Er$_2$HfS$_5$ (Pnma, no. 62), scandium-on-hafnium substitution; ML-HSE06 (remark: further charges may be stable; 4f levels left out); charge-state transition level (-/0) referenced to the VBM: 0.08 eV
Cd2SnP4 (Pnma), Sn vacancy; ML-r2SCAN with HSE06 band edges (remark: further charges may be stable); charge-state transition level (-/0) referenced to the VBM: 0.96 eV
SnSe (R3m, no. 160), selenium monovacancy; ML-r2SCAN+rVV10 with HSE06 band edges (remark: further charges may be stable); charge-state transition level (-/0) referenced to the VBM: 0.18 eV
SrCaZnP$_2$ (Cmc2$_1$, no. 36), cobalt-on-zinc substitution; ML-r2SCAN with HSE06 band edges (remark: further charges may be stable); charge-state transition level (-/0) referenced to the VBM: 0.74 eV
RbYS2 (R-3m), F on S's site; ML-r2SCAN+rVV10 with HSE06 band edges (remark: further charges may be stable); charge-state transition level (-/0) referenced to the VBM: 3.44 eV
Zn$_2$SiO$_4$ (I-42d, no. 122), lithium-on-zinc substitution; ML-r2SCAN with HSE06 band edges (remark: further charges may be stable); charge-state transition level (-/0) referenced to the VBM: 1.40 eV
Zn$_3$TeO$_2$ (Fdd2, no. 43), nitrogen-on-tellurium substitution; ML-r2SCAN+rVV10 with HSE06 band edges (remark: further charges may be stable); charge-state transition level (-/0) referenced to the VBM: 0.22 eV
BaMgF$_4$ (Cmc2$_1$, no. 36), sulfur-on-fluorine substitution; ML-HSE06 (remark: further charges may be stable); charge-state transition level (-/0) referenced to the VBM: 4.52 eV
CaVHSiO$_4$ (C2/c, no. 15), phosphorus-on-oxygen substitution; ML-r2SCAN with HSE06 band edges (remark: further charges may be stable); charge-state transition level (-/0) referenced to the VBM: 1.57 eV
AgBe₂GaSe₄ (I4̄2m, no. 121), antisite Ag on the Be sublattice; ML-r2SCAN+rVV10 with HSE06 band edges (remark: further charges may be stable); charge-state transition level (-/0) referenced to the VBM: 0.51 eV
SrGeTeO$_6$ (P312, no. 149), antimony-on-tellurium substitution; ML-HSE06 (remark: further charges may be stable); charge-state transition level (-/0) referenced to the VBM: 1.25 eV
Ba3Ti2S7 (I4/mmm), S vacancy; ML-r2SCAN+rVV10 with HSE06 band edges (remark: further charges may be stable); charge-state transition level (-/0) referenced to the VBM: 1.16 eV
LuNbO$_4$ (C2/c, no. 15), oxygen monovacancy; ML-HSE06 (remark: further charges may be stable); charge-state transition level (-/0) referenced to the VBM: 4.71 eV
LiCuO (I4/mmm, no. 139), carbon-on-oxygen substitution; ML-HSE06 (remark: further charges may be stable); charge-state transition level (-/0) referenced to the VBM: 1.33 eV
P (Fd-3m, no. 227), nickel on a lattice site; ML-HSE06 (remark: further charges may be stable); charge-state transition level (-/0) referenced to the VBM: 0.57 eV
SrZnAsF (P4/nmm, no. 129), magnesium-on-strontium substitution; ML-r2SCAN with HSE06 band edges (remark: further charges may be stable); charge-state transition level (-/0) referenced to the VBM: 1.61 eV